Surrogate-model predictions

P63mc ZnS(10-10) [4H polytype] on Pm-3m KMgF3(100) | surrogate r2SCAN+rVV10 | work of separation W_sep: 0.4 J/m2
trigonal PtSe2 (0001)/cubic PrB6 (111) interface | surrogate r2SCAN+rVV10 | work of separation W_sep: 0.6 J/m2
Pm-3m ZrRu(100) on P63/mmc Hf2S(10-12) | surrogate r2SCAN+rVV10 | work of separation W_sep: 4.9 J/m2
P4/nmm CuMnAs(001) on Pm-3m SrHg(110) | surrogate r2SCAN+rVV10 | work of separation W_sep: 2.1 J/m2
rhombohedral Ni3Se2 (01-12)/tetragonal Ca4P2O (001) interface | surrogate r2SCAN+rVV10 (remark: this method failed a lab check: work of separation) | work of separation W_sep: 0.7 J/m2
tetragonal NbRu (111)/rhombohedral RbDyS2 (10-11) interface | surrogate r2SCAN+rVV10 (remark: this method failed a lab check: work of separation) | work of separation W_sep: 1.6 J/m2
Ga(010) on Ta-ended TaN(10−12) (tungsten carbide structure) | surrogate r2SCAN+rVV10 (remark: this method has passed no lab check, and failed one on pairs that react) | work of separation W_sep: 3.4 J/m2
orthorhombic ScGe (001)/orthorhombic MoO3 (100) interface | surrogate r2SCAN+rVV10 (remark: this method failed a lab check: work of separation) | work of separation W_sep: 1.7 J/m2
tetragonal AlInAs2 (100) [zincblende (110)]/rhombohedral Ba3Nb2O8 (01-12) interface | surrogate r2SCAN+rVV10 | work of separation W_sep: 1.4 J/m2
I-42d CuGaSe2(101) on P21/c TlAsS2(001) | surrogate r2SCAN+rVV10 | work of separation W_sep: 0.4 J/m2
cubic Nb3Te (100)/tetragonal NbGa3 (112) interface | surrogate r2SCAN+rVV10 | work of separation W_sep: 3.5 J/m2
Pnnm PtGe2(010) on P21/m ZrTe3(001) | surrogate r2SCAN+rVV10 | work of separation W_sep: 0.8 J/m2
tetragonal In (001)/tetragonal TiSb2 (112) interface | surrogate r2SCAN+rVV10 | work of separation W_sep: 1.2 J/m2
orthorhombic AgCuS (100)/InSe (0001) [P-6m2] interface | surrogate r2SCAN+rVV10 | work of separation W_sep: 0.2 J/m2
Ce(001) on AlF3(10−10) (rhombohedral trifluoride structure) | surrogate r2SCAN+rVV10 (remark: this method failed a lab check: a work of adhesion's change between two substrates) | work of separation W_sep: 1.5 J/m2
cubic Pt (110)/monoclinic ZrSe3 (001) interface | surrogate r2SCAN+rVV10 (remark: this method failed a lab check: work of separation) | work of separation W_sep: 1.8 J/m2
rhombohedral As (0001)/monoclinic BiVO4 (11-1) interface | surrogate r2SCAN+rVV10 (remark: this method failed a lab check: work of separation) | work of separation W_sep: 0.3 J/m2
cubic Au (110)/hexagonal Sr (10-11) interface | surrogate r2SCAN+rVV10 | work of separation W_sep: 2.8 J/m2
cubic DyH2 (110)/monoclinic MoTe2 (001) interface | surrogate r2SCAN+rVV10 | work of separation W_sep: 1 J/m2
orthorhombic PdGe (011)/monoclinic Pd7Se2 (001) interface | surrogate r2SCAN+rVV10 | work of separation W_sep: 2.6 J/m2
tetragonal MnIr (101)/hexagonal Nb2GaC (0001) interface | surrogate r2SCAN+rVV10 | work of separation W_sep: 5 J/m2
cubic HfRu (110)/trigonal PtSe2 (0001) interface | surrogate r2SCAN+rVV10 | work of separation W_sep: 2.1 J/m2
tetragonal MnF2 (110)/tetragonal K2PdCl4 (100) interface | surrogate r2SCAN+rVV10 | work of separation W_sep: 0.2 J/m2
cubic ZrIr3 (110)/tetragonal Ti4O5 (101) interface | surrogate r2SCAN+rVV10 | work of separation W_sep: 5.6 J/m2
Fd-3m Bi2Ru2O7(111) on P6/mmm YGa2(0001) | surrogate r2SCAN+rVV10 | work of separation W_sep: 4.6 J/m2
tetragonal InBi (001)/rhombohedral CuGaO2 (01-12) interface | surrogate r2SCAN+rVV10 (remark: this method failed a lab check: work of separation) | work of separation W_sep: 0.5 J/m2
rhombohedral Ni3S2 (01-12)/cubic Cu3VSe4 (110) interface | surrogate r2SCAN+rVV10 (remark: this method failed a lab check: work of separation) | work of separation W_sep: 1.4 J/m2
hexagonal LiPd (10-11)/rhombohedral B6O (0001) interface | surrogate r2SCAN+rVV10 (remark: this method failed a lab check: work of separation) | work of separation W_sep: 3.3 J/m2
P6/mmm BaAg5(11-21) on Pmc21 AlGaN2(100) [wurtzite (11-20)] | surrogate r2SCAN+rVV10 (remark: this method failed a lab check: work of separation) | work of separation W_sep: 1.3 J/m2
hexagonal RhTe (10-11)/rhombohedral Bi3Se4 (0001) interface | surrogate r2SCAN+rVV10 | work of separation W_sep: 1.3 J/m2
cubic SrTiO3 (100)/orthorhombic ZnSiN2 (010) interface | surrogate r2SCAN+rVV10 | work of separation W_sep: 1.3 J/m2
cubic NdMg2 (111)/cubic PbS (110) interface | surrogate r2SCAN+rVV10 (remark: this method failed a lab check: work of separation) | work of separation W_sep: 1.9 J/m2